Within ML-r²SCAN, intermetallic MgZn6Tl in Amm2 is found to have an unscreened plasma energy (minimum over polarisation directions) of 6.87 eV. Within ML-HSE, CuS2Zn2 in C2/c is found to have an estimated band gap in the presence of spin-orbit coupling of 1.71 eV. Within ML-r²SCAN+rVV10, barium lithium sulfide (Ba3Li2S4) in C2/m (T = 300 K) is found to have a κL of 2.35 W/m·K. Pt2Ag3 in R-3c was studied in ML-r²SCAN+rVV10, where its LSPR quality factor −ε′/ε″ (λ = 633 nm) equals 0.50. Within ML-r²SCAN, sodium vanadium barium nitride (Na11V5Ba14N6) in P2/m is found to have an average volume per atom of 36.6 A^3/atom. aluminum chromium oxide (Al4Cr2O9) in P-3c1 was studied in ML-r²SCAN+U and HSE06, where its ionic part of the relative permittivity equals 6.6. Within ML-r²SCAN, calcium chromium zirconium oxide (Ca2CrZrO6) in C2/m is found to have a width of the magnon spectrum of 23.6 meV. scandium indium aluminum oxide (ScIn5Al6O18) in Pmc21 was studied in ML-r²SCAN, where its maximum phonon gap equals 0 1/cm. intermetallic ThCu4Ag in F-43m was studied in ML-r²SCAN, where its reflectance at 650 nm equals 55.4 %. trigonal CaMg2Bi2(10-11) covered by cubic ZnAl2O4(100) was studied in ML-r²SCAN+rVV10, where its shortest distance across the interface equals 1.88 Å. LaRu2AsN in Cmcm was studied in ML-r²SCAN, where its E_coh per atom equals 5.63 eV per atom. Within ML-r²SCAN+rVV10, Si5HF4N in Pnma is found to have an effective mass of electrons along the crystallographic c axis of 2.25 mₑ.